Output of a DFT surrogate for materials that may not exist.

Calculations on Ca9Sc3Nb9InN25 (space group C2) with ML-r²SCAN with spin–orbit coupling yield a spin-splitting coefficient αCB of 0.075 eV Å.

With ML-r²SCAN with spin–orbit coupling, we obtain for RbBeAlTe3 (space group No. 14) a spin-splitting coefficient αCB of 0.000 eV Å.

With ML-r²SCAN with spin–orbit coupling, we obtain for Cd3In2Ga4Te9Se3 (space group No. 1) a spin-splitting coefficient αCB of 0.289 eV Å.

Calculations on C8H16N2O8S2 (space group No. 2) with ML-r²SCAN with spin–orbit coupling yield a spin-splitting coefficient αCB of 0.000 eV Å.

With ML-r²SCAN with spin–orbit coupling, we obtain for KHg(NO3)Br2 (space group No. 63) a spin-splitting coefficient αCB of 0.000 eV Å.

Calculations on Zn2Ge2AsP3 (space group C2) with ML-r²SCAN with spin–orbit coupling yield a spin-splitting coefficient αCB of 0.146 eV Å.

With ML-r²SCAN with spin–orbit coupling, we obtain for Ba3AcCe3W7N21 (space group I-42d) a spin-splitting coefficient αCB of 0.145 eV Å.

Calculations on NaPbYCl6 (space group No. 163) with ML-r²SCAN with spin–orbit coupling yield a spin-splitting coefficient αCB of 0.000 eV Å.

With ML-r²SCAN with spin–orbit coupling, we obtain for Ge10H10CoI (space group No. 25) a spin-splitting coefficient αCB of 0.158 eV Å.

With ML-r²SCAN with spin–orbit coupling, we obtain for Cs2LiNbS4 (space group Fddd) a spin-splitting coefficient αCB of 0.000 eV Å.

Calculations on Rb3(TeO4)F (space group No. 140) with ML-r²SCAN with spin–orbit coupling yield a spin-splitting coefficient αCB of 0.000 eV Å.

With ML-r²SCAN with spin–orbit coupling, we obtain for AuC3O4N (space group No. 61) a spin-splitting coefficient αCB of 0.000 eV Å.